ML estimates for known or invented materials (not calculations).

(NH4)8Ti(TeBr6)3Br6 [Pm-3m] | ML-HSE06+D3 | E_form: -0.56 eV atom⁻¹
BaTb2O4 [P6_322] | ML-r²SCAN | E_form: -3.54 eV atom⁻¹
Cu5Zn4Ga [P4/mmm] | ML-r²SCAN | predicted band gap Eg: 0.00 eV
P21/m Ir4Si5(001) on P-3m1 Ho2O2Se(0001) | ML-r2SCAN+rVV10 (remark: this method failed a lab check) | work of separation per unit area: 1.68 J/m2
Mg18Zn3Hg12Pd4 [C2/m] | ML-r²SCAN | modulus of rigidity: 23.2 GPa
MnZn3S4 [P-43m], (110) slab, from the bulk band edges | ML-HSE | E_vac − E_VBM: 6.67 eV
Ag2VO3F [P2_1/c] | ML-r²SCAN | ion-clamped dielectric constant: 5.45
Ba3SiS5 [I4/mcm] | ML-r2SCAN+rVV10 | predicted band gap Eg: 2.59 eV
Zn2Si [Pnma], (210) slab | an ML model of the study of adsorption in HSE06 (starting from r2SCAN's structures) | HSE06 adsorption energy of C: 3.48 eV
ScGeTe3 [P-31m] | ML-r²SCAN | E_form: -0.78 eV atom⁻¹
Y8Sc3Mo4RhO24 [Cmmm], (111) slab, from the bulk band edges | ML-r2SCAN+U | E_vac − E_VBM: 4.42 eV
Co2NbAl [Fm-3m] | ML-r2SCAN+rVV10 | E_form: -0.47 eV atom⁻¹